In addition, the ML-estimated elastic constant C12 of B2Zn3Ge3PbO14 is 54 GPa.